| formula | functional | unrelaxed interfacial cleavage energy [J/m^2] |
|---|---|---|
| monolayer HfSe2 on Zr(10-10) | ML-r²SCAN+rVV10 | 2.2 |
| 1L α-In2Se3 (tetrahedral In down) contacted by Ru (10-11) | ML-r²SCAN+rVV10 | 4.2 |
| 1L GaTe contacted by NbSe2 | ML-r²SCAN+rVV10 | 0.3 |
| 1L MoTe2 contacted by Sn (100) | ML-r²SCAN+rVV10 | 0.4 |